# Learned estimates of DFT results

ML-r2SCAN run on Sc2TiNi3 in Cmmm finished: interband ε2 at 3 eV = 15.0
ML-r2SCAN run on Ca6Bi3O in Cmc21 finished: interband ε2 at 3 eV = 9.8
ML-r2SCAN run on La2Co4SnSb3 in Cmmm finished: interband ε2 at 3 eV = 10.5
ML-r2SCAN run on Sn3GaRh12 in Pmm2 finished: interband ε2 at 3 eV = 14.1